Surrogate-model predictions for possibly hypothetical materials (not calculations):

When Sc2Al4Zn3Sn3O18 (P-1) is calculated with ML-G0W0 with spin-orbit coupling, the estimated band gap is 5.32 eV. We ran ML-HSE06+D3 on PtMn$_{11}$S$_{24}$ (P-31m, trigonal) and found that its estimated band gap is 0.07 eV.